Surrogate-model predictions

When the scandium disilicate (110)–sodium(110) interface is calculated with ML-r2SCAN+rVV10 (remark: this method failed a lab check: a work of adhesion's change between two substrates), the interface separation energy is 0.5 J/m².
When tetrapalladium sulfide (100) (P-421c) on top of AlGa3N4(010) (Cm) [wurtzite (11-20)] is calculated with ML-r2SCAN+rVV10 (remark: this method failed a lab check: work of separation), the work of separation per unit area is 2.5 J/m².
When the beryllium aluminate (101)–hafnium(0001) interface is calculated with ML-r2SCAN+rVV10 (remark: this method failed a lab check: a work of adhesion's change between two substrates), the interface separation energy is 2.3 J/m².
When Fd-3m YPt2(110) on Pnma GdAlO3(001) is calculated with ML-r2SCAN+rVV10 (remark: this method failed a lab check: work of separation), the work of separation per unit area is 2.2 J/m².
When La2BiO2(103) (I4/mmm) on top of SrP(10-10) (P-62m) is calculated with ML-r2SCAN+rVV10 (remark: this method failed a lab check: work of separation), the work of separation per unit area is 1.1 J/m².
When nickel monoboride (111) (Cmcm) on top of ditantalum silicide (112) (I4/mcm) is calculated with ML-r2SCAN+rVV10, the work of separation per unit area is 4.2 J/m².
When lead(100) (Fm-3m) on top of Sr4As2O(001) (I4/mmm) is calculated with ML-r2SCAN+rVV10 (remark: this method failed a lab check: work of separation), the work of separation per unit area is 0.7 J/m².
We ran ML-r2SCAN+rVV10 on pentamolybdenum trisilicide (110) (I4/mcm) on top of Ca3BiN(110) (Pm-3m) (remark: this method failed a lab check: work of separation) and found that its work of separation per unit area is 1.8 J/m².
When LiPb(10-11) (R-3m) on top of YCu5(10-10) (P6/mmm) is calculated with ML-r2SCAN+rVV10, the work of separation per unit area is 1.8 J/m².
We ran ML-r2SCAN+rVV10 on NdPdBi(110) (F-43m) on top of barium hexafluorosilicate (10-10) (R-3m) and found that its work of separation per unit area is 0.6 J/m².
When Fd-3m ZnRh2O4(110) on Pm-3m RbAu(110) is calculated with ML-r2SCAN+rVV10, the work of separation per unit area is 1.7 J/m².
We ran ML-r2SCAN+rVV10 on TiRu(100) (Pm-3m) on top of YPd3(100) (Pm-3m) and found that its work of separation per unit area is 4.6 J/m².
When zinc aluminum telluride (100) (I-4) on top of copper aluminum oxide (01-12) (R-3m) is calculated with ML-r2SCAN+rVV10, the work of separation per unit area is 0.2 J/m².
We ran ML-r2SCAN+rVV10 on Pnma SrNbO3(010) on Fm-3m NdSe(100) and found that its work of separation per unit area is 2.4 J/m².
When Pt3Si(11-1) (C2/m) on top of thorium monotelluride (110) (Pm-3m) is calculated with ML-r2SCAN+rVV10, the work of separation per unit area is 2.9 J/m².
We ran ML-r2SCAN+rVV10 on Ir3Si(001) (I4/mcm) on top of sodium nitrate (10-14) (R-3c) (remark: this method failed a lab check: work of separation) and found that its work of separation per unit area is 0.6 J/m².